Learned estimates of DFT results for possibly hypothetical materials.

| formula | theory | remark | result |
|---|---|---|---|
| In0.625Ga0.375As/GaAs0.5P0.5 on GaAs(001) | ML-HSE06 + SOC | this method failed a lab check | valence band lineup (In0.625Ga0.375As measured from GaAs0.5P0.5) 0.4 eV |
| Hg0.6875Zn0.3125Se0.125Te0.875/CdTe heterojunction grown on CdTe(001) | ML-HSE06 + SOC | this method failed a lab check | valence band lineup (Hg0.6875Zn0.3125Se0.125Te0.875 measured from CdTe) 0.4 eV |
| ZnxCd1−xSe (x = 0.25)/MgSe1−xTex (x = 0.25) heterojunction grown on GaSb(110) | ML-HSE06 + SOC | this method failed a lab check | valence band lineup (Zn0.25Cd0.75Se measured from MgSe0.75Te0.25) 0.3 eV |
| AlxGa1−xSb (x = 0.5)/AlAs1−xSbx (x = 0.875) heterojunction grown on GaSb(001) | ML-HSE06 + SOC | this method failed a lab check | valence band lineup (Al0.5Ga0.5Sb measured from AlAs0.125Sb0.875) 0.3 eV |
| GaAs0.25Sb0.75/Si0.21875Ge0.78125 on Si0.25Ge0.75(001) | ML-HSE06 + SOC | this method failed a lab check | valence band lineup (GaAs0.25Sb0.75 measured from Si0.21875Ge0.78125) 0.5 eV |
| AlAs1−xSbx (x = 0.25)/CdTe heterojunction grown on InSb(001) | ML-HSE06 + SOC | this method failed a lab check | valence band lineup (AlAs0.75Sb0.25 measured from CdTe) 0.4 eV |
| GaAs1−xSbx (x = 0.625)/Al0.5625Ga0.4375As0.4375Sb0.5625 heterojunction grown on InP(001) | ML-HSE06 + SOC | this method failed a lab check | valence band lineup (GaAs0.375Sb0.625 measured from Al0.5625Ga0.4375As0.4375Sb0.5625) 0.3 eV |
| CdSe1−xTex (x = 0.6875)/CdTe heterojunction grown on GaSb(110) | ML-HSE06 + SOC | this method failed a lab check | valence band lineup (CdSe0.3125Te0.6875 measured from CdTe) -0.2 eV |
| Al0.75Ga0.25As0.3125P0.6875/AlN heterojunction grown on GaAs0.4375P0.5625(001) | ML-HSE06 + SOC | this method failed a lab check | valence band lineup (Al0.75Ga0.25As0.3125P0.6875 measured from AlN) 1.1 eV |
| Si/Si0.78125Ge0.21875 on Si0.5Ge0.5(001) | ML-HSE06 + SOC | this method failed a lab check | valence band lineup (Si measured from Si0.78125Ge0.21875) -0.1 eV |
| InxGa1−xSb (x = 0.5)/In0.3125Al0.6875As0.375Sb0.625 heterojunction grown on InAs(001) | ML-HSE06 + SOC | this method failed a lab check | valence band lineup (In0.5Ga0.5Sb measured from In0.3125Al0.6875As0.375Sb0.625) 0.6 eV |
| CdTe/Hg0.6875Cd0.3125S0.0625Te0.9375 heterojunction grown on Zn0.125Cd0.875Te(001) | ML-HSE06 + SOC | this method failed a lab check | valence band lineup (CdTe measured from Hg0.6875Cd0.3125S0.0625Te0.9375) -0.3 eV |
| Zn0.375Cd0.625S0.5625Se0.4375/InxGa1−xAs (x = 0.0625) heterojunction grown on GaAs(001) | ML-HSE06 + SOC | this method failed a lab check | valence band lineup (Zn0.375Cd0.625S0.5625Se0.4375 measured from In0.0625Ga0.9375As) -1.1 eV |
| InAs1−xPx (x = 0.0625)/GaSb heterojunction grown on GaSb(001) | ML-HSE06 + SOC | this method failed a lab check | valence band lineup (InAs0.9375P0.0625 measured from GaSb) -0.6 eV |
| InxGa1−xSb (x = 0.5625)/In0.125Al0.8125Ga0.0625As heterojunction grown on GaSb(001) | ML-HSE06 + SOC | this method failed a lab check | valence band lineup (In0.5625Ga0.4375Sb measured from In0.125Al0.8125Ga0.0625As) 0.9 eV |
| AlxGa1−xP (x = 0.75)/GaAs1−xPx (x = 0.625) heterojunction grown on InP(110) | ML-HSE06 + SOC | this method failed a lab check | valence band lineup (Al0.75Ga0.25P measured from GaAs0.375P0.625) -0.5 eV |